Machine-learning estimates for real and hypothetical materials (not first-principles results).

monoclinic calcium pyroniobate(010) surface (space group C2/m), from the bulk band edges | ML-HSE | VBM depth below vacuum 7.04 eV
Na2CrO4 (space group Pnma), (100) surface, from the bulk band edges | ML-HSE | VBM depth below vacuum 7.17 eV